Machine-learning estimates, not calculations

crystal; case; method; remark; result
monoclinic HfO2; W on the Hf sublattice adjacent to W substituting for Hf; surrogate HSE06; shallow levels aren't counted; transition level for +4/+3 relative to the VBM 2.34 eV
3C-SiC; vacancy-assisted K on C sites (with V_C) carrying total charge -2; ML-estimated r2SCAN; -; long-range migration barrier 4.53 eV